# Approximate values from a learned model for possibly hypothetical materials

Compound; Functional; Remark; Wetting angle θ [°]
CuPd(110) deposited on WSi2(110) (molybdenum disilicide structure); ML-r²SCAN+rVV10; this method failed a lab check; 15
TiAl(101) deposited on HfGeO4(112) (scheelite structure); ML-r²SCAN+rVV10; this method failed a lab check; 70
TiAl(101) deposited on SnO2(110) (rutile structure); ML-r²SCAN+rVV10; this method failed a lab check; 68
Ni(001) on CoSi(110) (FeSi structure); ML-r²SCAN+rVV10; this method failed a lab check; 66
Rh(111) deposited on BaWO4(101) (scheelite structure); ML-r²SCAN+rVV10; this method failed a lab check; 139
Mg(0001) on SrO(110) (rock salt structure); ML-r²SCAN+rVV10; this method failed a lab check; 28
CuPd(110) deposited on V-terminated V3Si(111) (A15 structure); ML-r²SCAN+rVV10; this method failed a lab check; 8
Rh(111) on ZrO2(101) (tetragonal zirconia structure); ML-r²SCAN+rVV10; this method failed a lab check; 116
Pb(111) on RuO2(100) (rutile structure); ML-r²SCAN+rVV10; this method failed a lab check; 3
Ir(111) deposited on Zr-terminated ZrB2(0001) (aluminium diboride structure); ML-r²SCAN+rVV10; this method failed a lab check; 9
Ga(010) deposited on TiSi-terminated Ti5Si3(10−11) (Mn5Si3 structure); ML-r²SCAN+rVV10; this method failed a lab check; 24
CoAl(110) on Nb2O5(111) (B-type pentoxide structure); ML-r²SCAN+rVV10; this method failed a lab check; 122
Rh(001) deposited on LiYF4(112) (scheelite structure); ML-r²SCAN+rVV10; this method failed a lab check; 144
Pd(001) on TaN(110) (rock salt structure); ML-r²SCAN+rVV10; this method failed a lab check; 9
Cr(110) on NbSi2(11−21) (C40 structure); ML-r²SCAN+rVV10; this method failed a lab check; 72
Pt3Sn(111) deposited on B-terminated Ta2B(001) (CuAl2 structure); ML-r²SCAN+rVV10; this method failed a lab check; 1